These calculated values have been blurred a little, so none is exact

{"formula": "polar orthorhombic hafnium oxide", "case": "C(i) diffusion, net charge +4", "xc": "approximate DFT (r2SCAN)", "migration barrier along [0 0 1] [eV]": 0.68}